# Properties predicted by machine learning for possibly hypothetical materials

ML-r2SCAN+rVV10 gives monoclinic NK4P3O8 in C2/c a volumetric mass density of 2.67 g/cc.
ML-r2SCAN and HSE06 gives tetragonal RuSiO4 in P-42_1m a maximum effective transverse piezoelectric stress constant of a clamped thin film of 0.41 C/m².
ML-r2SCAN gives hexagonal Ni7P4 in P-6m2 an rms electron group velocity at EF of 2.99 ×10⁵ m/s.
ML-r2SCAN gives orthorhombic Zr4GaC2 in Cmcm an ε2 at 2 eV excluding the intraband (Drude) term of 13.6.
ML-r2SCAN predicts that monoclinic yttrium indium oxide (YInO3) in P2_1/m (at 300 K) has a median mean free path (MFP) of heat-conducting phonons of 64 nm.
ML-r2SCAN gives cubic BaZnTi2N4 in P2_13 (at 300 K) a percentage of lattice thermal conductivity from wave-like tunnelling of 6.8.
ML-r2SCAN gives VNbNi2B2 in Amm2 a colour parameter L* of 79.3.
ML-r2SCAN+rVV10 with HSE06 band edges predicts that LiCl(100) on an Ag2SO4(001) substrate has a CBO (LiCl relative to Ag2SO4) of 3.74 eV.
ML-r2SCAN+rVV10 and r2SCAN predicts that Sr3B2S6 in C2/c has a Fröhlich coupling constant α for holes of 3.5.
ML-r2SCAN predicts that cubic TiAu2Zn in F-43m has a reflectance trough wavelength of 528 nm.
ML-r2SCAN gives trigonal Ca3Mn2 in P-3m1 a g(EF) of 0.689 per eV per atom.
ML-r2SCAN+rVV10 and r2SCAN predicts that Zn2TeS in P3m1 has a square of the maximum thickness-mode electromechanical coupling factor of 0.51 %.
ML-r2SCAN predicts that tetragonal CaPdAuAs2 in I-4m2 has an rms electron group velocity at EF of 7.28 ×10⁵ m/s.
ML-r2SCAN gives Cr7P4 in P-6m2 an average elastic wave velocity vm of 4.25 km/s.
ML-r2SCAN predicts that Ag3Sn4Al in Immm has an unscreened Drude plasma energy of 6.96 eV.
ML-DD-r2SCANH with spin-orbit coupling predicts that triclinic K5Mo4DyO16 in P-1 (remark: 4f levels left out) has a DD-r²SCANH direct–fundamental gap difference Eg,dir − Eg of 0.018 eV.